Learned estimates of DFT results for known or invented materials (not first-principles results):

amorphous Ba61La33Si6 oxide / ML-r²SCAN (remark: a learned potential made the glass) / static dielectric constant 19.3
YSc2Ru5 (space group I4/mmm) / ML-r²SCAN / estimated Eg 0.00 eV
tantalum nitride (10-10) [P-62m] on top of gallium fluoride (10-11), lattice match 2 / ML-r2SCAN+rVV10 with HSE06 band edges (remark: this method failed a lab check) / n-type Schottky barrier 0.99 eV
Zr (space group P63/mmc), isolated Cu impurity / ML-r²SCAN / solution energy referenced to the solute's elemental chemical potential 0.58 eV
Pt15Ni16Ru (space group Fm-3m), (100) facet / ML-r²SCAN / surface energy γ 2.23 J/m²
RaBi2F8 (space group C2/m), (110) facet / ML-r²SCAN / ionisation energy 7.20 eV
C2/c Li3TaO4(001) on Fddd InOF(101) / ML-r2SCAN+rVV10 with HSE06 band edges / valence band offset Ev(Li3TaO4) − Ev(InOF) 0.27 eV
Co3NiGa4 (space group P4/mmm), (103) facet / ML-r²SCAN / work function φ 4.68 eV